Learned estimates of DFT results for possibly hypothetical materials (not calculations):

## Ta5B6/Cd2SeTe(001) stack
ML-DFT-r2SCAN results
specific interfacial energy: 1.60 J/m^2